Surrogate-model predictions

orthorhombic NbB (111)/monoclinic Pt5Se4 (001) interface; ML-r²SCAN+rVV10; separation work: 2.69 J/m²
Fm-3m NdSe(100) on Fm-3m Pd(111); ML-r²SCAN+rVV10; separation work: 2.86 J/m²
tetragonal Ta3B2 (100)/trigonal IrGe4 (10-11) interface; ML-r²SCAN+rVV10; separation work: 3.84 J/m²
MgB-terminated MgB2 (10−14) (aluminium diboride structure)–Mo (110) interface; ML-r²SCAN+rVV10 (remark: this method has passed no lab check, and failed one on pairs that react); ideal work of separation (W_sep): 3.29 J/m²
Fm-3m KF(100) on F-43m AlAs(100); ML-r²SCAN+rVV10; separation work: 0.67 J/m²
P4/nmm SnO(001) on Fm-3m PbS(100); ML-r²SCAN+rVV10; separation work: 0.32 J/m²
rhombohedral AlF3 (11-20)/rhombohedral GeTe (11-20) interface; ML-r²SCAN+rVV10; separation work: 0.3 J/m²
F-43m VFeSb(110) on Pm-3m CsAu(110); ML-r²SCAN+rVV10; separation work: 1.39 J/m²